Surrogate-model predictions

formula  space group  case  method  E_vac − E_VBM [eV]
Al1 Au1 O2  P42/mmc  (110) surface plane  ML-r2SCAN  5.3
La1 O3 Sc1  Pnma  (121) surface plane  ML-r2SCAN  6.1
Cs2SbBr5  Pnma  (210) surface  ML-r²SCAN+rVV10  6.0
Al4 Ge1 Sn1 Te2  I-42m  (102) surface plane  ML-r²SCAN+rVV10  5.0
LiCuAl2S4  Pc  (10-2) surface  ML-r²SCAN+rVV10  5.3
H1 Mg2 P1  R-3m  (0001) surface plane  ML-r2SCAN  4.2
B5 Ba1 K1 O9  P21/c  (100) surface plane  ML-r2SCAN  5.8
Na2 O10 Sr4  P21/c  (100) surface plane  ML-r2SCAN  3.8
K1 O17 Si6 V3  Cm  (22-1) surface plane  ML-r²SCAN+U+rVV10  5.0
Sr5Ge2N6  C2/c  (11-2) surface  ML-r2SCAN  2.6
S1 Se1 Si1  Pna21  (010) surface plane  ML-r²SCAN+rVV10  6.4
O6 S2 Zr1  Pa-3  (100) surface plane  ML-r²SCAN+rVV10  7.4
Ge1 Ni1 O3  C2/c  (311) surface plane  ML-r2SCAN  6.5
Al1 Ga2 La1 S6  C2/c  (110) surface plane  ML-r²SCAN+rVV10  6.5
Al1 N2 Ta1  R3m  (11-20) surface plane  ML-r2SCAN  4.1
Be2 Os2 Po3 Pt3 Si5  C2  (11-2) surface plane  ML-r2SCAN  4.8
Cs2 S7 Zn6  P-421m  (101) surface plane  ML-r²SCAN+rVV10  5.1
Ga1 I12 Zr6  R-3  (10-11) surface plane  ML-r²SCAN+rVV10  4.1
In2 O4 Zn1  I-4  (100) surface plane  ML-r²SCAN+rVV10  6.5
O6 Si2 Te1  P42/mnm  (110) surface plane  ML-r²SCAN+U  6.8
Bi1 La2 Rb1 Te3  P213  (210) surface plane  ML-r²SCAN+rVV10  4.0
Ge1 Se4 Te1 Tl2  I4/mcm  (100) surface plane  ML-r²SCAN+rVV10  5.4
Al1 Cu1 F5  C2/c  (10-1) surface plane  ML-r2SCAN  8.3
Ba2 In1 S5 Y1  P2/c  (11-1) surface plane  ML-r²SCAN+rVV10  5.1